ML estimates for possibly hypothetical materials (not simulated directly):

| Formula | Space group | System | Theory | Adsorption energy of H by r2SCAN [eV] |
|---|---|---|---|---|
| rhombohedral BaMg2Zn9 | R-3m | (02-21) slab | ML-r2SCAN meta-GGA | -0.20 |